{"compound": "β-Lu₂O₃/β-In₀.₂₅Ga₁.₇₅O₃, strained to β-Ga₂O₃ (001)", "method": "an ML model of a dielectric-dependent hybrid + spin-orbit coupling", "remark": "this method failed a lab check", "conduction band step from β-Lu₂O₃ to β-In₀.₂₅Ga₁.₇₅O₃ [eV]": -1.99}